{"compound": "amorphous As20Ge17S38Se8Si17", "method": "ML-r2SCAN+D3", "remark": "a learned potential made the glass", "estimated band gap Eg excluding band-tail states [eV]": 1.9}
{"compound": "PdCuRbF5", "space_group": "Pnma", "system": "fluorine antisite on the rubidium site (FRb)", "method": "ML-DD-RSH-CAM", "remark": "further charges may be stable", "(0/-) thermodynamic transition level above the valence band edge [eV]": 2.8}